Crystal; Symmetry; System; Functional; Result
Ba2LaSi(001) surface; No. 11; -; ML-RPBE; N adsorption energy (RPBE) -1.18 eV
Th3As2Se(121) surface; No. 71; -; an ML model of the study of adsorption in HSE06+D4 (starting from r²SCAN's structures); E_ads(H) from HSE06+D4 -0.23 eV
Sc2GaS4(211) surface; No. 227; -; ML-RPBE; ΔE_ads(CO) at the RPBE level -0.56 eV
Ba2Pd2In(201) surface; No. 127; -; ML-RPBE; C adsorption energy (RPBE) 3.60 eV
Zr5PdSb3(10-10) surface; No. 193; -; ML-r²SCAN; r²SCAN adsorption energy of OH -2.27 eV
InZn4LiSe6(120) surface; No. 5; -; ML-RPBE; H adsorption energy (RPBE) 1.18 eV
FeInV2O8; C2/c; (001) surface; ML-RPBE; O adsorption energy (RPBE) 3.65 eV
ScVZnGa5; I4/mmm; (118) surface; an ML model of the study of adsorption in HSE06 (starting from r²SCAN's structures); Ead of S using HSE06 -1.99 eV
Fr2Re3Ga(0001) surface; No. 194; -; an ML model of the study of adsorption in HSE06+D4 (starting from r²SCAN's structures); E_ads(S) from HSE06+D4 -1.27 eV
FeRuRh2Ir4(100) surface; No. 123; -; ML-r²SCAN; r²SCAN ΔE_ads(N) -0.91 eV
HoMo15C8(010) surface; No. 70; -; ML-RPBE; ΔE_ads(CH3) at the RPBE level -0.04 eV
YTaCo(102) surface; No. 129; -; ML-RPBE; O adsorption energy (RPBE) -2.93 eV